# Surrogate-model predictions for real and hypothetical materials (not first-principles results)

Crystal; Space group; Theory; Estimated energy band gap [eV]
monoclinic CeNi16Si7O32; Pc; ML-HSE; 2.7
rhombohedral TcCd7As7P6; R3; ML-HSE; 0.7
monoclinic LiSrLaTeO6; Cm; ML-HSE; 5.3
orthorhombic Mg4HfN4; Cmcm; ML-DD-r2SCANH with spin-orbit coupling; 3.2
monoclinic Ca4Th2Zr2Se15S; P21/c; ML-HSE; 1.3
Ce2CuSbS5; Ima2; ML-HSE; 2.1
La2GaAlO6; P21/c; ML-HSE; 5.9
Rb2ZnAg2GeTe3S2; C2; ML-HSE; 1.6